## La2Sc3Ag5Te5S5 (P21)
ML-r2SCAN with spin–orbit coupling results
r2SCAN gap with the coupling: 0.89 eV

## FrLiCrTe₄ (P2₁/c, No. 14)
ML-r2SCAN with spin–orbit coupling results
r2SCAN gap with the coupling: 0.45 eV

## Ra₂AgScO₄ (P4/mmm, No. 123)
ML-r2SCAN with spin–orbit coupling results
r2SCAN gap with the coupling: 2.38 eV

## Mo2O4(P2O7) (Pnma)
ML-r2SCAN with spin–orbit coupling results
r2SCAN gap with the coupling: 2.93 eV

## LaTaN₃ (Cm, No. 8)
ML-r2SCAN with spin–orbit coupling results
r2SCAN gap with the coupling: 1.47 eV

## alpha-hexalithium uranate
ML-r2SCAN with spin–orbit coupling results
r2SCAN gap with the coupling: 2.18 eV

## CuTaO₃ (C2/m, No. 12)
ML-r2SCAN with spin–orbit coupling results
r2SCAN gap with the coupling: 1.76 eV

## C₂H₅Li₂BO₆S (Pna2₁, No. 33)
ML-r2SCAN with spin–orbit coupling results
r2SCAN gap with the coupling: 6.27 eV

## CoPaN2Se (I4mm)
ML-r2SCAN with spin–orbit coupling results
r2SCAN gap with the coupling: 0.28 eV

## C₁₂H₂₄CdCl₆N₄S₂ (P-1, No. 2)
ML-r2SCAN with spin–orbit coupling results
r2SCAN gap with the coupling: 3.46 eV

## AgInMoO5 (C2/c)
ML-r2SCAN with spin–orbit coupling results
r2SCAN gap with the coupling: 1.79 eV

## CsScS₂ (R3, No. 146)
ML-r2SCAN with spin–orbit coupling results
r2SCAN gap with the coupling: 2.41 eV

## RbNa3Be4F12 (C222)
ML-r2SCAN with spin–orbit coupling results
r2SCAN gap with the coupling: 8.01 eV

## NbTeO₅ (P1, No. 1)
ML-r2SCAN with spin–orbit coupling results
r2SCAN gap with the coupling: 2.49 eV

## CsKPbF₆ (P312, No. 149)
ML-r2SCAN with spin–orbit coupling results
r2SCAN gap with the coupling: 4.50 eV

## Rb₃TlCe₂Se₆ (C2/m, No. 12)
ML-r2SCAN with spin–orbit coupling results
r2SCAN gap with the coupling: 0.40 eV